Zr5InPb3 (P63/mcm) by ML-r2SCAN => plasma frequency 2.57 eV
Ta$_2$NbRh$_3$ (#123) by ML-r2SCAN => plasma frequency 6.90 eV
BaPt$_2$Au$_4$ (#139) by ML-r2SCAN => plasma frequency 3.96 eV
SrGe$_2$Ga$_2$ (#129) by ML-r2SCAN => plasma frequency 5.71 eV